Machine-learning estimates, not calculations

Crystal	Space group	System	Functional	Result
silicon	-	complex of an extra, interstitial Li atom and an extra, interstitial N atom	ML-estimated HSE06	energy lowering upon pairing, Li_i(+1) + N_i(0) → Li_i–N_i(+1) 0.68 eV
YOF	-	Sb substituting Y and migrating via a Y vacancy with charge -1, rhombohedral	ML-predicted r2SCAN	rate-limiting migration barrier 3.43 eV
wurtzite AlN	-	interstitial Co carrying total charge +3	ML-estimated r2SCAN	long-range migration barrier 2.86 eV
BeO	P63mc	diffusing Ta interstitials, q = +5, wurtzite	ML-predicted r2SCAN	migration barrier 3.49 eV